* ZnHo2Te2Se2 [C2]: ML-r²SCAN+rVV10 effective mass (holes) 0.45 m_e
* BaSrCo4O7 [Cmc2_1]: ML-r²SCAN+U effective mass (holes) 9.1 m_e
* Zn5Te4S [Pm]: ML-r²SCAN+rVV10 effective mass (holes) 0.47 m_e
* Na2CdNiF6 [R3]: ML-r²SCAN+U effective mass (holes) 11.3 m_e
* K3NiFe3O8 [R-3m]: ML-r²SCAN+U effective mass (holes) 2.54 m_e
* C13H9Cl2N5 [P-3m1]: ML-r²SCAN+rVV10 effective mass (holes) 6.6 m_e
* MgCdGe2As4 [I-4]: ML-HSE06 with spin-orbit coupling where it matters, averaged at 300 K, over all directions direction-averaged hole mass from HSE06 0.34 m_e
* TlCuMnSe2 [I-4m2]: ML-DFT-r2SCAN effective mass (holes) 1.10 m_e
* BaAgInSe3 [Cmcm]: ML-r²SCAN+rVV10 effective mass (holes) 0.85 m_e
* Cs2Cr2O7 [P-3m1]: ML-DFT-r2SCAN effective mass (holes) 12.3 m_e
* Rb4Ag2AsSb [Amm2]: ML-r²SCAN+rVV10 effective mass (holes) 3.09 m_e
* KAcNb2S7 [P4/mmm]: ML-DFT-r2SCAN effective mass (holes) 0.78 m_e
* Sr2ScAlS5 [Cmc21]: ML-DFT-r2SCAN effective mass (holes) 1.45 m_e
* NaBr2Cl [Amm2]: ML-r²SCAN+U+rVV10 effective mass (holes) 1.36 m_e
* Hf7TiS4N8 [P1]: an ML model of a calculation of effective masses (r²SCAN on HSE06's structure, without spin-orbit coupling) direction-averaged hole mass 0.85 m_e
* ZrF4 [P-1]: ML-DFT-r2SCAN effective mass (holes) 6.8 m_e